Surrogate-model predictions (not simulated directly)

Compound; Space group; System; Method; Remark; Result
P63/mmc MoSe2(0001) on R-3m Sr3P2O8(0001); -; -; ML-r2SCAN+rVV10 with HSE06 band edges; -; valence offset (film less substrate) 0.5 eV
Ca1 K1 Li1 S4 Si1; Cc, monoclinic; -; ML-r2SCAN meta-GGA; -; mean lattice thermal conductivity with one isotope of each element at 300 K by the Boltzmann equation in r2SCAN 1.2 W/(m K)
Ba2 O7 Sb2; Imma, orthorhombic; Sb_Ba; ML-HSE06 hybrid DFT; further charges may be stable; transition level above valence band (+1/0) 2.6 eV
Pm-3m KMgF3(100) on P63mc ZnO(10-10); -; -; ML-r2SCAN+rVV10; this method failed a lab check; work of separation 1.0 J/m²